Estimates for ideal, clean interfaces

Calculations on an orthorhombic Y$_{3}$Ge$_{4}$(001)/trigonal TiSe$_{2}$(0001) stack with ML-r2SCAN+rVV10 yield a work of separation of 1.2 J/m^2.